Estimates, from a fitted model

props['CoKI₃']['ML-estimated high-frequency permittivity'] = '3.9'
-- ML-estimated high-frequency dielectric constant of NiRb₂I₂Br₂ is 3.3